Machine-learning estimates, not calculations

{"formula": "P-6m2 WC(10-10) on R32 Ni3S2(10-11)", "xc": "ML-estimated r2SCAN+rVV10", "W_sep [J/m2]": 2.4}
{"formula": "hexagonal NbSe2(0001) covered by cubic MgPd(111)", "xc": "ML-estimated r2SCAN+rVV10", "W_sep [J/m2]": 1.5}
{"formula": "rock-salt NdTe(100) covered by tetragonal ZrS(001)", "xc": "ML-estimated r2SCAN+rVV10", "W_sep [J/m2]": 0.7}
{"formula": "D03 Fe3Al(100) covered by hexagonal ZrB2(10-11)", "xc": "ML-estimated r2SCAN+rVV10", "W_sep [J/m2]": 5}